Properties predicted by machine learning for known or invented materials.

ML-r2SCAN + spin-orbit coupling run on Rb3InSe3 in P-43n finished: r2SCAN Eg w/ SOC = 2.4 eV
ML-r2SCAN + spin-orbit coupling run on NbBrCl3 in C2/m finished: r2SCAN Eg w/ SOC = 1.2 eV
ML-r2SCAN + spin-orbit coupling run on CdThSe3 in Cmcm finished: r2SCAN Eg w/ SOC = 1.1 eV
ML-r2SCAN + spin-orbit coupling run on SrCaZn2Pb2O8 in P-1 finished: r2SCAN Eg w/ SOC = 1.1 eV
ML-r2SCAN + spin-orbit coupling run on ReTePdBr6 in Cc finished: r2SCAN Eg w/ SOC = 0.8 eV
ML-r2SCAN + spin-orbit coupling run on Cs3KS2 in P-4m2 finished: r2SCAN Eg w/ SOC = 2.4 eV
ML-r2SCAN + spin-orbit coupling run on LiInZrO4 in Pnma finished: r2SCAN Eg w/ SOC = 3.8 eV
ML-r2SCAN + spin-orbit coupling run on CdZnBr4 in I41cd finished: r2SCAN Eg w/ SOC = 3.3 eV
ML-r2SCAN + spin-orbit coupling run on Sr2SnS8O28 in P21/c finished: r2SCAN Eg w/ SOC = 4.1 eV
ML-r2SCAN + spin-orbit coupling run on K2HfPoPtSe6 in Immm finished: r2SCAN Eg w/ SOC = 0.7 eV
ML-r2SCAN + spin-orbit coupling run on Sr2SnTe4 in Ama2 finished: r2SCAN Eg w/ SOC = 1.1 eV
ML-r2SCAN + spin-orbit coupling run on ReBr4 in C2/m finished: r2SCAN Eg w/ SOC = 1.1 eV
ML-r2SCAN + spin-orbit coupling run on CaPa2N4 in Cmcm finished: r2SCAN Eg w/ SOC = 1.1 eV
ML-r2SCAN + spin-orbit coupling run on MgPdO3 in R-3 finished: r2SCAN Eg w/ SOC = 1.9 eV
ML-r2SCAN + spin-orbit coupling run on Cs2RbNbTe4 in I-42m finished: r2SCAN Eg w/ SOC = 1.3 eV
ML-r2SCAN + spin-orbit coupling run on Li4MnNb2WO12 in P1 finished: r2SCAN Eg w/ SOC = 1.8 eV
ML-r2SCAN + spin-orbit coupling run on RbKTlF5 in C2/c finished: r2SCAN Eg w/ SOC = 3.9 eV
ML-r2SCAN + spin-orbit coupling run on K3Tl(PO4)2 in C2/m finished: r2SCAN Eg w/ SOC = 2.6 eV
ML-r2SCAN + spin-orbit coupling run on Cd3ZrTi2N6 in C2/m finished: r2SCAN Eg w/ SOC = 1.0 eV
ML-r2SCAN + spin-orbit coupling run on Ga2Cd(CO3)2 in R-3m finished: r2SCAN Eg w/ SOC = 3.2 eV
ML-r2SCAN + spin-orbit coupling run on V2Cd3As2Pb3O16 in Pbcn finished: r2SCAN Eg w/ SOC = 2.9 eV
ML-r2SCAN + spin-orbit coupling run on Tl2PbHfS4 in P2/m finished: r2SCAN Eg w/ SOC = 0.6 eV
ML-r2SCAN + spin-orbit coupling run on C5H13Bi3O4S in P-1 finished: r2SCAN Eg w/ SOC = 2.7 eV
ML-r2SCAN + spin-orbit coupling run on PtHf4O2N2H10Br2 in P-1 finished: r2SCAN Eg w/ SOC = 1.9 eV